Rough figures, taken from calculations and perturbed at random

Formula & Space group & Case & Functional & Remark & Result \\
\hline
monoclinic HfO2 & P21/c & Mg on Hf's site next to Sc on Hf's site & approximate HSE06 & - & E_B (neutral) 0.59 eV \\
cubic BN & - & C substituting for N next to a H_i interstitial & approximate HSE06 & - & stabilization energy of the pair in C_N(-1) + H_i(-1) → C_N–H_i(-2) -0.72 eV \\
bixbyite In2O3 & - & nearest-neighbour pair of Zr substituting for In and the Mo_In substitutional defect & approximate HSE06 & - & binding energy (positive if they attract) (Fermi level at mid-gap) -0.88 eV \\
hexagonal La2O3 & - & nearest-neighbor pair of the La vacancy and an Al_La substitution & approximate HSE06 & the host may rearrange around Al_La–v_La(0); Al_La–v_La can rearrange into a lower defect; the host may rearrange around v_La(0) & binding energy (positive if they attract) (between neutral defects) 0.54 eV \\
wurtzite GaN & - & complex of Mn in place of one Ga atom and a vacancy on the Ga site & approximate HSE06 & - & complex binding energy, Mn_Ga(-1) + v_Ga(-1) → Mn_Ga–v_Ga(-2) 1.34 eV \\
ZB InP & - & Sn-on-In substitution immediately neighbouring a single Cd atom replacing In & approximate HSE06 & - & Fermi-level-dependent binding energy at mid-gap 0.18 eV \\
α-quartz SiO2 & - & Ga on Si's site next to interstitial K & approximate HSE06 & - & binding energy for all-neutral constituents 7.09 eV \\
HfZrO4 & Pc & nearest-neighbour pair of the Sc-on-Hf substitution and Mg substituting for Hf, an ordered alloy & approximate HSE06 & - & binding energy for Mg_Hf(-2) + Sc_Hf(-1) → Mg_Hf–Sc_Hf(-3) -0.48 eV \\
c-Si & - & Pt substituting for Si paired with a S_Si substitution & approximate HSE06 & - & binding energy (positive if they attract) (between neutral defects) 1.77 eV \\
wurtzite ZnO & P63mc & one Li atom in place of a host Zn atom and Cu on the Zn sublattice side by side & approximate HSE06 & Li_Zn probably holds its hole too weakly here & binding energy (positive if they attract) (Cu_Zn(0) + Li_Zn(-1) → Cu_Zn–Li_Zn(-1)) -0.45 eV \\
zinc-blende GaAs & F-43m & complex of Ga at an As site and interstitial H & approximate HSE06 & - & binding energy (positive if they attract) (between neutral defects) 1.55 eV \\
β-Ga2O3 & - & Ti atom occupying a Ga site beside In substituting for Ga & approximate HSE06 & - & neutral complex dissociation energy -0.3 eV \\
θ-Al2O3 & - & Ga replacing an Al atom next to a vacancy on the O site & approximate HSE06 & - & fixed-charge binding energy for Ga_Al(0) + v_O(0) → Ga_Al–v_O(0) 1.75 eV \\
InGaZnO4 & P2/m & N_O-V_Ga complex, an ordered alloy & approximate HSE06 & the host may rearrange around N_O–v_Ga(0); the host may rearrange around v_Ga(0); v_Ga can rearrange into a lower defect & energy lowering upon pairing, N_O(0) + v_Ga(0) → N_O–v_Ga(0) 3.41 eV \\
4H-SiC & - & one Cl atom in place of a host C atom and one Ti atom in place of a host Si atom side by side & approximate HSE06 & - & energy lowering upon pairing, Cl_C(0) + Ti_Si(0) → Cl_C–Ti_Si(0) 1.43 eV \\
zinc-blende SiGe & F-43m & P_Si-V_Ge complex, an ordered alloy & approximate HSE06 & P_Si–v_Ge(-1) can rearrange into a lower defect; P_Si(+1) can rearrange into a lower defect; v_Ge(-2) can rearrange into a lower defect & energy released by the reaction P_Si(+1) + v_Ge(-2) → P_Si–v_Ge(-1) 1.58 eV \\
monoclinic ZrO2 & - & V_O defect next to the Cl_O substitutional defect & approximate HSE06 & - & binding energy for Cl_O(+1) + v_O(+2) → Cl_O–v_O(+3) 0.48 eV \\
germanium & - & S-on-Ge substitution in the first coordination shell of the O_i defect & approximate HSE06 & - & pair binding energy for a Fermi level at the valence band's top 0.28 eV \\
zircon, ZrSiO4 & - & 1NN complex of P on the Si sublattice with a single N atom replacing O & approximate HSE06 & N_O–P_Si(+6) may not be converged; N_O(+5) can rearrange into a lower defect; N_O(+5) may not be converged; the host may rearrange around N_O(+5) & complex binding energy, N_O(+5) + P_Si(+1) → N_O–P_Si(+6) -1.97 eV \\
wurtzite AlN & - & Ga_Al substitution paired with Li substituting for Al & approximate HSE06 & - & binding energy of the -1 complex 0.06 eV \\
β-Si3N4 & P63/m & O_N-O_N complex & approximate HSE06 & some electrons of O_N–O_N(-3) may be the host's own; the host may rearrange around O_N(-1) & binding energy associated with O_N(-1) + O_N(-1) + e⁻ → O_N–O_N(-3) 0.75 eV \\
MgO & Fm-3m & B_Mg substitution next to a Ti atom occupying a Mg site & approximate HSE06 & B_Mg–Ti_Mg(-2) has rearranged away from the named sites; the host may rearrange around B_Mg–Ti_Mg(-2); some electrons of B_Mg–Ti_Mg(-2) may be the host's own; B_Mg–Ti_Mg can rearrange into a lower defect; some electrons of B_Mg(-2) may be the host's own & fixed-charge binding energy (q = -2) 1.18 eV \\
zinc-blende AlAs & F-43m & complex of substitutional O on the As sublattice and Si replacing an Al atom & approximate HSE06 & - & complex binding energy, O_As(+1) + Si_Al(+1) → O_As–Si_Al(+2) -0.69 eV \\